A fitted model's guesses for possibly hypothetical materials (not first-principles results):

According to ML-r²SCAN+U, Sr6MgTe4O18 (P1) has an elastic constant (C44) of 56.4 GPa.

According to ML-r2SCAN meta-GGA, B6Co6Fe6Y (R-3m, No. 166) has a lowest plasma frequency of 2.43 eV.